{"compound": "Hf3N4", "space_group": "R-3m", "method": "ML-r2SCAN, quasi-harmonic to first order", "direction-averaged linear expansion coefficient αL(300 K) computed with the r2SCAN functional [10⁻⁶/K]": 8.4}
{"compound": "Ca3MoN4", "space_group": "Pmn21", "system": "Mo on Ca's site", "method": "ML-hybrid DFT (HSE06)", "remark": "further charges may be stable", "(+1/0) donor level above the valence band [eV]": 2.91}
{"compound": "orthorhombic HfMgAg₄Ru₂(120) surface", "space_group": "Pmm2", "method": "an ML model of the study of adsorption in HSE06+D4 (starting from r2SCAN's structures)", "hydrogen adsorption energy E_ads at the HSE06-D4 level [eV]": -0.91}
{"compound": "monoclinic CsHgSI", "space_group": "P2₁/m", "method": "ML-r2SCAN+rVV10", "average electron effective mass [m_0]": 0.42}
{"compound": "rhombohedral Zr₄Zn₂InGa", "space_group": "R3̄m", "method": "ML-DFT (r2SCAN)", "predicted electronic band gap [eV]": 0.00}
{"compound": "triclinic W₂SiO₆", "space_group": "P1̄", "method": "ML-r2SCAN+rVV10", "formation energy [eV/atom]": -2.37}
{"compound": "HfSiS/single-layer zirconium disulfide", "method": "ML-r2SCAN+rVV10 with HSE06 band edges", "remark": "this method failed a lab check", "n-type Schottky barrier [eV]": 0.26}
{"compound": "rhombohedral Tm₉Ti₆Zn₃C₃N₁₄", "space_group": "R3̄m", "system": "Vac_C (q = 0), C-rich", "method": "ML-DFT (r2SCAN)", "E_f [eV]": 0.60}
{"compound": "monoclinic CsSnSbTe₃", "space_group": "P2₁/m", "method": "ML-hybrid DFT (HSE06)", "predicted electronic band gap [eV]": 1.04}
{"compound": "tetragonal LaYO", "space_group": "P4/nmm", "system": "Vac_Y (q = 0), Y-rich", "method": "ML-r2SCAN+rVV10", "E_f [eV]": 1.92}
{"compound": "bismuth indate–SrHf₀.₇₅Ti₀.₂₅O₃ heterointerface, pseudomorphic on KTaO₃(001)", "method": "an ML model of a dielectric-dependent hybrid with spin–orbit coupling", "remark": "this method failed a lab check", "valence-band edge of the first layer above that of the second layer [eV]": 1.10}
{"compound": "cubic CdIn₅S₈", "space_group": "F4̄3m", "method": "ML-DFT (r2SCAN)", "bulk modulus B0 [GPa]": 69}